Estimates, from a fitted model

For each compound: ML-estimated ionization energy [eV]; ML-estimated band gap [eV]; ML-estimated incompressibility [GPa]; ML-estimated enthalpy of formation [eV/atom]; ML-estimated melting point T_m [K]
Ge2SO (Pnma, #62) is 5.83 1.9 35 -0.81 870
MnSrSeF is 4.68 2.1 58 -2.39 1546
potassium strontium bromide KSrBr3 is 7.43 6.2 18 -2.31 920
GeO is 5.73 2.0 40 -1.41 1023
Ag4Tm3S6NO26 is 7.73 4.1 59 -1.79 939
zinc tin nitride Zn1.2Sn0.8N2 (P6_3mc, #186) is 5.55 1.5 140 -0.15 1627